README: all listed values are machine-learned estimates of what the stated method would give and should not be cited as calculations or measurements. Some random noise has been added.

In the ML-predicted r2SCAN description of NiAl(110) in contact with Ta2C(01-12) across an interface containing 4.4e14 P atoms per square centimetre (remark: not checked against measurements), the interfacial work of separation (both surfaces relaxed, impurity retained by the one that binds it more strongly) is 1.6 J/m2.
Checked the ML-predicted r2SCAN relaxed film-substrate work of separation for Ni(111) on Bi2O3(-101) with B at a dose of 5.0e14 cm^-2 between them (remark: not checked against measurements) and got 1.37 J/m2.
The segregation energy for an extra Al atom between lattice sites at the buried interface of amorphous ScTaO4-covered SiGe(001) (remark: an idealized interface; a learned potential made the glass), according to ML-predicted r2SCAN, is about -4.6 eV.
At the ML-predicted r2SCAN+rVV10 level, the separation energy per unit area (after relaxation, impurity kept on the side that minimizes the energy) for the Zn(0001)/rutile-structured TiO2(110) stack with 1.0e15 N atoms per square centimetre between the layers (remark: this method failed a lab check: a work of adhesion's change between two substrates) is about 0.5 J/m2.
For interstitial Li trapped by the Se3V cluster in diamond cubic silicon (Fd-3m), the interstitial detachment energy (cost of moving the added interstitial far from the cluster, all species neutral) at the ML-predicted HSE06 level of theory is 2.10 eV.
According to ML-predicted HSE06, the binding energy (positive if they attract) (between neutral defects) for the In(Al)–Mo(i) complex in θ-aluminum(III) oxide (C2/m, no. 12) equals 0.97 eV.
In the ML-predicted r2SCAN description of the Nb(110)-on-MgF2(101) interface carrying Si at a dose of 1.0e15 cm^-2 (remark: not checked against measurements), the work of separation after relaxation is 0.31 J/m2.
The predicted relaxed work of separation (impurity left on the energetically preferred surface) for the Au(111)/Mo-terminated MoB2(0001) junction incorporating 9.1e14 atoms/cm² of Ti (remark: this method has passed no lab check, and failed one on pairs that react), using ML-predicted r2SCAN+rVV10, is 4.29 J/m2.
Within the ML-predicted HSE06 approximation, the incremental interstitial binding energy for the Au_i defect added to the vacancy-centred Bi2V cluster in silicon (remark: all defects neutral) takes the value 4.0 eV.
Entry for the F–Ru complex (Fᵢ–Ru_Zn) in wurtzite ZnO (P6₃mc): ML-predicted HSE06 binding energy of the complex (> 0 is attractive) for neutral defects = 3.52 eV.
According to ML-predicted r2SCAN+rVV10, the relaxed separation work for the Mo(110)/ScB2(10-11) boundary decorated with O at an areal density of 7.2 nm^-2 (remark: this method has passed no lab check, and failed one on pairs that react) equals 1.92 J/m2.
When Co(0001) on rutile-structured TiO2(101) with 9.3 S atoms per square nanometre where the two meet (remark: this method failed a lab check: a work of adhesion's change between two substrates) is treated with ML-predicted r2SCAN+rVV10, the interfacial work of separation is 0.3 J/m2.
Using ML-predicted r2SCAN, we find that the minimum segregation energy (interface minus semiconductor interior, at the most favourable site) for a substitutional C atom at the Ge(111) face beneath a layer of Bi (arsenic type) (remark: an idealized interface) is -0.06 eV.
Next is substitutional vanadium on the Ga site neighboring an Al interstitial in indium gallium zinc oxide (P2/m, no. 10, atomically ordered alloy), where ML-predicted HSE06 puts the binding energy (positive if they attract) (between neutral defects) at about -0.6 eV.
For a system consisting of a complex of a Cr interstitial and substitutional Sb on the C site in 3C-SiC, the ML-predicted HSE06 binding energy of the complex (positive means attraction) for neutral pair from neutral constituents is about -0.06 eV.
At the ML-predicted HSE06 level, the complex binding energy for neutral defects (energy released on pairing) for the Br-Cu pair (BrO–CuBe) in bromellite (BeO) is 6.16 eV.
For the relaxed work of separation (cost per unit area of detaching the film, with the impurity on the more favourable face) for Ag(111) on rutile-structured GeO2(101) with H at 0.25 monolayer coverage where the two meet (remark: not checked against measurements), the ML-predicted r2SCAN value is 0.49 J/m2.
